* Nb3Ga2 on InGaP2(110): ML-r²SCAN interfacial energy γ 0.67 J/m2
* CsKNaInH6 (Fm-3m): ML-r²SCAN static dielectric constant 8.3
* amorphous Al0.75Si0.17Y0.08O1.585: an ML model of a learned potential specific mass 3.03 g cm⁻³
* Y4GaSi3 (0 1 0) (Pmm2): ML-r²SCAN surface energy γ 1.13 J/m2
* amorphous Sb86In14 oxynitride with 35% N: ML-r2SCAN+rVV10 (remark: a learned potential made the glass) gravimetric density 5.90 g cm⁻³
* KAtO4 (I41/a): ML-HSE06 static dielectric constant 7.1
* C14H14MnN2O5S2 (C2/c): ML-r2SCAN+rVV10 electron effective mass 5.8 m0
* SrPd2In (Pmmn), (110) surface: an ML model of the study of adsorption in HSE06+D4 (starting from r2SCAN's structures) hydrogen adsorption energy E_ads at the HSE06-D4 level -0.59 eV